Machine-learning estimates for real and hypothetical materials (not first-principles results)

We ran ML-r2SCAN+rVV10 shifted to the HSE06 gap on Eu(PO3)3 in P21/c and found that its Abbe number is 28.6.
When Na₄CrO₄ in P1̄ is calculated with ML-r2SCAN+U shifted to the HSE06 gap, the Abbe number is 20.7.
We ran ML-r2SCAN+rVV10 shifted to the HSE06 gap on KYSnO₄ in P2₁/m and found that its Abbe number is 41.5.
When Sb3H8NNaO6S in P21/c is calculated with ML-r2SCAN+rVV10 shifted to the HSE06 gap, the Abbe number is 20.1.
We ran ML-r2SCAN shifted to the HSE06 gap on CaLaAl₃O₇ in Cmm2 and found that its Abbe number is 53.2.
We ran ML-r2SCAN+rVV10 shifted to the HSE06 gap on C₂H₃KN₁₀O₃ in P2₁/c and found that its Abbe number is 23.4.
When C₁₂H₁₅Br₃O in P1̄ is calculated with ML-r2SCAN+rVV10 shifted to the HSE06 gap, the Abbe number is 32.2.
We ran ML-r2SCAN shifted to the HSE06 gap on Mn₂Ir(CN)₆ in P3̄1m and found that its Abbe number is 25.4.
When Rb2CsInBr6 in I4/m is calculated with ML-r2SCAN+rVV10 shifted to the HSE06 gap, the Abbe number is 25.9.
We ran ML-r2SCAN+U shifted to the HSE06 gap on TbNi(SO₄)(OH)₃ in Pnma and found that its Abbe number is 69.
When KTl(SO₄)₂ in C2/m is calculated with ML-r2SCAN shifted to the HSE06 gap, the Abbe number is 31.5.
We ran ML-r2SCAN shifted to the HSE06 gap on calcium dichromate (CaCr₂O₇) in C2/c and found that its Abbe number is 15.8.
We ran ML-r2SCAN+rVV10 shifted to the HSE06 gap on C₁₅H₁₄F₃P₃O₃ in P1̄ and found that its Abbe number is 29.8.
We ran ML-r2SCAN shifted to the HSE06 gap on KF·2H2O in Pmc21 and found that its Abbe number is 90.
We ran ML-r2SCAN shifted to the HSE06 gap + SOC on CsKPdBr₄ in Pmmm and found that its Abbe number is 16.4.
When C₄H₁₄N₂O₁₆Se₆Ba₂ in P1̄ is calculated with ML-r2SCAN+rVV10 shifted to the HSE06 gap, the Abbe number is 37.3.
When SrCuPS₄ in I4̄ is calculated with ML-r2SCAN+rVV10 shifted to the HSE06 gap, the Abbe number is 13.8.
We ran ML-r2SCAN+U shifted to the HSE06 gap on Zn₃Mg₂Fe(CO₃)₆ in P1̄ and found that its Abbe number is 52.1.
We ran ML-r2SCAN+U shifted to the HSE06 gap on Ba₂Co(BO₃)₂ in C2/m and found that its Abbe number is 53.9.
We ran ML-r2SCAN+rVV10 shifted to the HSE06 gap on C₆H₆Cl₂N₂O in P1̄ and found that its Abbe number is 24.1.
We ran ML-r2SCAN shifted to the HSE06 gap on ZnHCO₂ in Cmcm and found that its Abbe number is 46.0.
We ran ML-r2SCAN shifted to the HSE06 gap on aluminum tantalate (AlTaO₄) in Pna2₁ and found that its Abbe number is 37.0.
When KNaIn₂F₈ in Pmmm is calculated with ML-r2SCAN shifted to the HSE06 gap, the Abbe number is 77.
We ran ML-r2SCAN shifted to the HSE06 gap on DyNb2AgP2O12 in P-1 and found that its Abbe number is 28.2.
We ran ML-r2SCAN shifted to the HSE06 gap on KMgH₂F in P4/mmm and found that its Abbe number is 35.7.
We ran ML-r2SCAN shifted to the HSE06 gap on K₂SrCaTl₂F₈ in P1̄ and found that its Abbe number is 35.8.
When C12H14LiF6V6P in C2/c is calculated with ML-r2SCAN+rVV10 shifted to the HSE06 gap, the Abbe number is 9.6.
When LaTa₃O₉ in P2₁/m is calculated with ML-r2SCAN shifted to the HSE06 gap, the Abbe number is 30.0.
When RaMg₃(P₂O₇)₂ in P2₁/c is calculated with ML-r2SCAN shifted to the HSE06 gap, the Abbe number is 85.
When BiGaO₃ in Imma is calculated with ML-r2SCAN shifted to the HSE06 gap, the Abbe number is 18.7.
When NaYP₂S₆ in P1̄ is calculated with ML-r2SCAN shifted to the HSE06 gap, the Abbe number is 17.0.
We ran ML-r2SCAN+rVV10 shifted to the HSE06 gap on (NF₄)₂S₅ in P2₁/c and found that its Abbe number is 14.1.